Surrogate-model predictions

When antifluorite Na2O(111) covered by orthorhombic Ru5Si3(100) is calculated with ML-predicted r²SCAN+rVV10 (remark: this method failed a lab check: work of separation), the W_sep is 1.33 J m⁻².
We ran ML-predicted r²SCAN+rVV10 on Hf(0001) on WO3(001) (monoclinic tungsten trioxide structure) (remark: this method failed a lab check: a work of adhesion's change between two substrates) and found that its W_sep is 3.23 J m⁻².
When cubic ScPt(110) covered by rhombohedral Ni3S2(01-12) is calculated with ML-predicted r²SCAN+rVV10, the W_sep is 2.81 J m⁻².
We ran ML-predicted r²SCAN+rVV10 on trigonal Li2CeP2(0001) covered by cubic NdSe(100) (remark: this method failed a lab check: work of separation) and found that its W_sep is 0.78 J m⁻².
We ran ML-predicted r²SCAN+rVV10 on I-43m Pd16S7(110) on F-43m YNiSb(110) (remark: this method failed a lab check: work of separation) and found that its W_sep is 2.82 J m⁻².
We ran ML-predicted r²SCAN+rVV10 on rock-salt NdS(100) covered by cubic LaSn3(110) and found that its W_sep is 1.05 J m⁻².
We ran ML-predicted r²SCAN+rVV10 on orthorhombic Pd3B(001) covered by hexagonal LiPd(10-10) and found that its W_sep is 2.94 J m⁻².
When trigonal Ta2C(01-11) covered by hexagonal MnAs(10-10) is calculated with ML-predicted r²SCAN+rVV10, the W_sep is 2.57 J m⁻².
When orthorhombic NiSi(001) covered by CsCl-type TmTl(110) is calculated with ML-predicted r²SCAN+rVV10, the W_sep is 2.61 J m⁻².
We ran ML-predicted r²SCAN+rVV10 on Fm-3m Cu(111) on Pnma TiSi(110) and found that its W_sep is 2.68 J m⁻².
When β-Mo2N(001) covered by tetragonal FeNi(100) is calculated with ML-predicted r²SCAN+rVV10, the W_sep is 3.64 J m⁻².
We ran ML-predicted r²SCAN+rVV10 on trigonal CaZn2P2(10-11) covered by rhombohedral La2GeI2(0001) and found that its W_sep is 0.27 J m⁻².
We ran ML-predicted r²SCAN+rVV10 on R-3m MoB2(10-11) on P6/mmm TiB2(10-11) and found that its W_sep is 4.61 J m⁻².
When rhombohedral KLaTe2(01-12) covered by hexagonal Tc(0001) is calculated with ML-predicted r²SCAN+rVV10 (remark: this method failed a lab check: work of separation), the W_sep is 1.56 J m⁻².
When orthorhombic Ba2ZnSb2(010) covered by monoclinic Nb2Se(001) is calculated with ML-predicted r²SCAN+rVV10 (remark: this method failed a lab check: work of separation), the W_sep is 0.7 J m⁻².
We ran ML-predicted r²SCAN+rVV10 on rhombohedral Sb2Te3(0001) covered by orthorhombic GeSe(001) and found that its W_sep is 0.24 J m⁻².
When orthorhombic Zn2SnO4(001) [spinel (100)] covered by trigonal Mg3Nb6O11(01-12) is calculated with ML-predicted r²SCAN+rVV10, the W_sep is 2.08 J m⁻².
When Pnnm PtGe2(010) on P4/mmm CuAu(001) is calculated with ML-predicted r²SCAN+rVV10, the W_sep is 2.74 J m⁻².
When cubic Li2S(110) covered by hexagonal YCuO2(11-22) is calculated with ML-predicted r²SCAN+rVV10, the W_sep is 1.07 J m⁻².
We ran ML-predicted r²SCAN+rVV10 on trigonal Co2AlSi2(01-11) covered by cubic CoAl(111) and found that its W_sep is 4.1 J m⁻².
When trigonal CuScS2(11-20) covered by rhombohedral B6P(10-11) is calculated with ML-predicted r²SCAN+rVV10, the W_sep is 1.99 J m⁻².
We ran ML-predicted r²SCAN+rVV10 on 413 MAX phase AlTi4N3(0001) covered by fluorite-type PrH2(111) and found that its W_sep is 2.42 J m⁻².
When AuCu3-type TmIn3(110) covered by hexagonal Ru(0001) is calculated with ML-predicted r²SCAN+rVV10, the W_sep is 3.01 J m⁻².
We ran ML-predicted r²SCAN+rVV10 on P-3m1 Co2AlSi2(0001) on P-3m1 MgBe2N2(0001) (remark: this method failed a lab check: work of separation) and found that its W_sep is 0.74 J m⁻².
We ran ML-predicted r²SCAN+rVV10 on hexagonal Al5C3N(0001) covered by cubic PbSe(111) and found that its W_sep is 0.42 J m⁻².
When trigonal Pd3P2S8(0001) covered by cubic ZnS(111)A is calculated with ML-predicted r²SCAN+rVV10, the W_sep is 0.35 J m⁻².
When Ruddlesden-Popper Ba2ZrS4(001) covered by tetragonal MoO2(001) is calculated with ML-predicted r²SCAN+rVV10 (remark: this method failed a lab check: work of separation), the W_sep is 1.4 J m⁻².
When monoclinic HfS3(001) covered by orthorhombic LaYO3(001) is calculated with ML-predicted r²SCAN+rVV10, the W_sep is 0.65 J m⁻².
When anti-ThCr2Si2-type Gd2BiO2(101) covered by monoclinic Hf2Te(001) is calculated with ML-predicted r²SCAN+rVV10, the W_sep is 1.2 J m⁻².
We ran ML-predicted r²SCAN+rVV10 on tetragonal ZnP2(001) covered by rock-salt ErAs(100) (remark: this method failed a lab check: work of separation) and found that its W_sep is 0.75 J m⁻².
We ran ML-predicted r²SCAN+rVV10 on hexagonal AgCoO2(0001) covered by hcp Os(10-11) (remark: this method failed a lab check: work of separation) and found that its W_sep is 3.17 J m⁻².
We ran ML-predicted r²SCAN+rVV10 on cubic RbCl(110) covered by B27-TiB(001) (remark: this method failed a lab check: work of separation) and found that its W_sep is 0.77 J m⁻².